# Surrogate-model predictions for known or invented materials (not calculations)

[ML-r2SCAN+SOC] RbTlCd2F6 (Cmme, #67): r2SCAN gap with the coupling = 3.93 eV
[ML-r2SCAN+SOC] Li3MoO3N (Pmn21, #31): r2SCAN gap with the coupling = 4.34 eV
[ML-r2SCAN+SOC] CsGdMo2O8 (P-3m1, #164): r2SCAN gap with the coupling = 4.39 eV
[ML-r2SCAN+SOC] ThP2O6I2 (P-3m1, #164): r2SCAN gap with the coupling = 2.76 eV
[ML-r2SCAN+SOC] Sr7Nb4MoO20 (P3m1): r2SCAN gap with the coupling = 2.91 eV
[ML-r2SCAN+SOC] Sc2Cu2SiHgSe12S2 (Cm, #8): r2SCAN gap with the coupling = 0.96 eV
[ML-r2SCAN+SOC] Cs2HfSb14 (P21/c, #14): r2SCAN gap with the coupling = 0.69 eV
[ML-r2SCAN+SOC] K2PbGeCl6 (C2/m, #12): r2SCAN gap with the coupling = 1.72 eV